A fitted model's guesses (not first-principles results).

crystal & space group & system & functional & remark & result \\
\hline
yttrium disulfide (YS$_2$) & P2$_1$/c, No. 14 & (001) facet, from the bulk band edges & ML-HSE & - & ionization energy 5.1 eV \\
LaY$_3$Cu$_4$ & P4/mmm, No. 123 & - & ML-r²SCAN & - & predicted band gap 0.0 eV \\
gallium (Ga) & I-43m, No. 217 & dilute-limit Cu incorporation & ML-r²SCAN & - & heat of solution from its element 0.2 eV \\
cubic InSb(110) with a tetragonal PbClF(001) overlayer & - & - & ML-r2SCAN+rVV10 & this method failed a lab check & work of separation 0.2 J/m² \\